# Predictions of a model fitted to DFT for possibly hypothetical materials

ML-r²SCAN gives Cu alloyed with Hg (T = 500 K) an intergranular segregation free energy of -0.54 eV. ML-r²SCAN predicts that Be in Al at 550 K has an intergranular segregation free energy of -0.38 eV. ML-r²SCAN gives oxygen in hexagonal close-packed cobalt at 800 K an intergranular segregation free energy of -0.86 eV. ML-r²SCAN predicts that Nb in Co at 850 K has an intergranular segregation free energy of -0.54 eV. ML-r²SCAN gives Ta alloyed with Te (T = 500 K) an intergranular segregation free energy of -0.96 eV. ML-r²SCAN gives Cu alloyed with Sr (T = 750 K) an intergranular segregation free energy of -1.94 eV. ML-r²SCAN gives Rh alloyed with C (T = 650 K) an intergranular segregation free energy of -0.75 eV. ML-r²SCAN gives Pt alloyed with Mn (T = 450 K) an intergranular segregation free energy of 0.08 eV. ML-r²SCAN predicts that Al alloyed with In (T = 650 K) has an intergranular segregation free energy of -0.50 eV. ML-r²SCAN gives Al alloyed with Ta (T = 500 K) an intergranular segregation free energy of -0.32 eV. ML-r²SCAN gives Ta alloyed with S (T = 750 K) an intergranular segregation free energy of -2.31 eV. ML-r²SCAN gives W alloyed with Cl (T = 650 K) an intergranular segregation free energy of -2.80 eV. ML-r²SCAN gives Cr in Au at 450 K an intergranular segregation free energy of -0.09 eV. ML-r²SCAN gives Ti alloyed with Ir (T = 700 K) an intergranular segregation free energy of -0.53 eV. ML-r²SCAN gives Ni alloyed with V (T = 450 K) an intergranular segregation free energy of -0.20 eV. ML-r²SCAN predicts that Ni alloyed with Hg (T = 900 K) has an intergranular segregation free energy of -0.78 eV. ML-r²SCAN predicts that Ni alloyed with Os (T = 650 K) has an intergranular segregation free energy of -0.15 eV. ML-r²SCAN gives V in hcp Co at 600 K an intergranular segregation free energy of -0.16 eV. ML-r²SCAN gives Al alloyed with Ba (T = 750 K) an intergranular segregation free energy of -2.21 eV. ML-r²SCAN predicts that Pd alloyed with Rh (T = 650 K) has an intergranular segregation free energy of -0.11 eV. ML-r²SCAN gives Rh alloyed with Ru (T = 500 K) an intergranular segregation free energy of -0.10 eV. ML-r²SCAN gives Cu alloyed with Li (T = 650 K) an intergranular segregation free energy of -0.24 eV. ML-r²SCAN predicts that Mo alloyed with Rh (T = 650 K) has an intergranular segregation free energy of -1.24 eV. ML-r²SCAN gives Y in Mo at 600 K an intergranular segregation free energy of -1.44 eV. ML-r²SCAN predicts that Cu alloyed with Sb (T = 450 K) has an intergranular segregation free energy of -0.75 eV. ML-r²SCAN gives Co alloyed with Nb (T = 800 K) an intergranular segregation free energy of -0.54 eV. ML-r²SCAN gives Cu alloyed with Mg (T = 900 K) an intergranular segregation free energy of -0.44 eV. ML-r²SCAN predicts that W alloyed with Pd (T = 650 K) has an intergranular segregation free energy of -1.50 eV. ML-r²SCAN gives Ag alloyed with Zn (T = 400 K) an intergranular segregation free energy of -0.13 eV. ML-r²SCAN gives W alloyed with B (T = 700 K) an intergranular segregation free energy of -3.41 eV. ML-r²SCAN gives Sr in hcp Co at 700 K an intergranular segregation free energy of -1.85 eV. ML-r²SCAN predicts that Ni alloyed with Tl (T = 450 K) has an intergranular segregation free energy of -0.99 eV.